Estimates, from a fitted model

Columns: ML-estimated energy gap [electron volts]; ML-estimated heat conductivity [W/m·K]; ML-estimated electronic dielectric constant; ML-estimated bulk modulus [GPa]; ML-estimated atomic volume Ω [Å³]
KYbMnS₃ is 1.81 1.77 4.9 38.5 24.0
Eu2CoNdO6 is 1.95 3.65 5.5 153 12.77
Sr3YTbSe6 is 2.20 1.01 5.9 49.2 27.7
YCdAgS₃ is 2.41 1.12 6.1 61 22.4
KTa₃Se₂O₁₂ is 3.98 2.12 3.8 62 14.94
Nd₂ZnRuO₆ is 0.92 2.43 5.7 165 12.16
TlAgS₂ is 1.31 1.06 7.9 45.5 25.0
Al₂Ba₃O₁₈Si₆ is 7.07 1.92 2.6 87 14.00
K₃Tb₂DyTe₆ is 2.13 1.41 6.1 29.7 35.2
Sr₂YLi₅S₆ is 3.65 2.06 4.6 49.8 19.81
LiZnPSe₀.₁₂S₃.₈₈ is 3.20 2.32 4.7 33.4 21.2
Sb₂Te₂.₅₁S₀.₄₉ is 0.38 0.97 42 38.1 30.8
H0.46V0.99I0.01O2 is 0.74 3.19 6.5 144 9.58
MgCr₂O₃.₈S₀.₂ is 2.87 7.7 4.2 182 10.71
Co₃LiGe₂O₆ is 2.62 3.95 3.9 124 11.10
Ag₁.₄Na₃.₆IO₆ (R3̄c) is 2.36 1.43 3.3 59 13.06